Estimated by a model fitted to DFT

{"formula": "wurtzite ZnO", "sg": "P63mc", "case": "Li on Zn's site next to interstitial Cr", "xc": "ML-estimated DFT-HSE06", "E_b (Fermi level at the valence band maximum, energy released on pairing) [eV]": 2.23}
{"formula": "rutile SnO2", "sg": "P42/mnm", "case": "C on O's site next to Sb on Sn's site", "xc": "ML-predicted DFT-HSE06", "E_b (Fermi level at the conduction band minimum, energy released on pairing) [eV]": 0.91}
{"formula": "beta-Ga2O3", "sg": "C2/m", "case": "La(Ga)–Mo(Ga) complex", "xc": "ML-DFT-HSE06", "E_b (La(Ga) (q = 0) + Mo(Ga) (q = 0) -> (La(Ga)-Mo(Ga)) (q = 0), energy released on pairing) [eV]": 0.09}
{"formula": "wurtzite GaN", "sg": "P63mc", "case": "O on N's site next to interstitial K", "xc": "ML-predicted DFT-HSE06", "remark": "shallow levels aren't counted", "(0/2+) level relative to the valence band maximum [eV]": 3.04}
{"formula": "TiO2", "sg": "P42/mnm", "case": "diffusion of the Ca(Ti)-v(Ti) complex, rutile, net charge -6", "xc": "ML-DFT-r2SCAN", "migration barrier [eV]": 1.88}
{"formula": "hexagonal La2O3", "sg": "P-3m1", "case": "Re on La's site next to a vacancy of La", "xc": "ML-DFT-HSE06", "E_b (Re(La) (q = +4) + v(La) (q = -1) -> (Re(La)-v(La)) (q = +3), energy released on pairing) [eV]": 0.79}
{"formula": "c-BN", "case": "v(N)–Cu(i) complex", "xc": "ML-DFT-HSE06", "remark": "shallow levels aren't counted", "(0/+) level relative to the valence band maximum [eV]": 3.1}
{"formula": "4H-SiC", "case": "N(Si)–Ti(Si) complex", "xc": "estimated DFT-HSE06", "E_b (N(Si) (q = 0) + Ti(Si) (q = 0) -> (N(Si)-Ti(Si)) (q = 0), energy released on pairing) [eV]": 0.45}